Machine-learning estimates, not calculations

Formula	Method	Remark	Work of separation [J/m²]
monoclinic Ni$_{3}$Sn$_{4}$(001) on NaTl-type LiGa(100)	ML-estimated r²SCAN+rVV10	-	1.62
hexagonal SrPd$_{5}$(0001) on monoclinic MnPS$_{3}$(001)	ML-estimated r²SCAN+rVV10	this method failed a lab check: work of separation	1.3